All results below come from a machine-learned surrogate that estimates what the named method would give; none is a calculation or measurement. Some random noise has been added.

Modelling the Au(001)-on-PtCoO2(01-12) (delafossite structure) interface carrying F impurities at 1.0e15 cm⁻² (remark: this method has passed no lab check, and failed one on pairs that react) with estimated r2SCAN+rVV10, one finds that the work of separation (relaxed separated slabs minus the joined interface, per unit area, with the impurity on its preferred side) is 2.05 J/m2.
Estimated work of adhesion (energy per area to part the interface into relaxed surfaces, leaving the impurity where the energy is lower) for Ag(001) on rutile-type MgF2(110) with B impurities at 4.0e14 cm⁻² where the two meet (remark: this method failed a lab check: a work of adhesion's change between two substrates) (estimated r2SCAN+rVV10): about 0.7 J/m².
For the Ni(111)/rutile-type TiO2(101) boundary decorated with 8.0 atoms of Zr per square nanometre (remark: this method failed a lab check: a work of adhesion's change between two substrates), we find the estimated r2SCAN+rVV10 impurity-modified work of separation to be about 3.4 J/m².
In the case of Sb(0001) bonded to Nb-ended aluminium diboride-type NbB2(0001) with Cl at 0.86 monolayer coverage in between (remark: not checked against measurements), the relaxed work of adhesion from estimated r2SCAN is about 0.0 J/m².
For an interface holding 12.2 atoms of H per square nanometre between Sn(100) and V-ended V2AlC(0001) (211 MAX structure) (remark: not checked against measurements), we find the estimated r2SCAN impurity-modified work of separation to be 0.8 J/m².
The estimated r2SCAN+rVV10 data give the work of separation for Ir(111) deposited over H impurities at 1.2e15 cm⁻² on ruthenium diboride-type OsB2(110) (remark: this method has passed no lab check, and failed one on pairs that react) as 1.6 J/m2.
[estimated r2SCAN] The relaxed separation work for Y2SiO5(001) (X2 oxyorthosilicate structure) covered first with 4.8 atoms of Cr per square nanometre and then with Cr(110) (remark: not checked against measurements) is about 1.5 J/m2.
For a system consisting of the interface between NiAl(110) and olivine-type BeAl2O4(100) containing F at a coverage of 1/3 ML (remark: not checked against measurements), the estimated r2SCAN work of separation (relaxed separated slabs minus the joined interface, per unit area, with the impurity on its preferred side) is 1.4 J/m².
The predicted relaxed film-substrate work of separation for Pd(111) on MoC(10-10) (tungsten carbide structure) with a sheet density of 7.3e14 S atoms per cm² where the two meet (remark: not checked against measurements), using estimated r2SCAN, is 0.96 J/m².
Using estimated r2SCAN+rVV10, we find that the relaxed separation energy per unit area for AgMg(110)/CuAl2-type W2B(101) with 1/3 ML of O between film and substrate (remark: this method has passed no lab check, and failed one on pairs that react) is about 2.30 J/m2.
For the interfacial work of separation (both surfaces relaxed, impurity retained by the one that binds it more strongly) for Sn(100) on B-ended HfB2(0001) (aluminium diboride structure) with O at 6.9 atoms per nm² between them (remark: this method has passed no lab check, and failed one on pairs that react), the estimated r2SCAN+rVV10 value is about 1.55 J/m².
We consider Ca(001) bonded to Hf-ended aluminium diboride-type HfB2(0001) with 8.6e14 F atoms per square centimetre in between (remark: this method has passed no lab check, and failed one on pairs that react), for which the estimated r2SCAN+rVV10 relaxed separation work (lower of the values for leaving the impurity on the film or on the substrate) is about 1.5 J/m2.
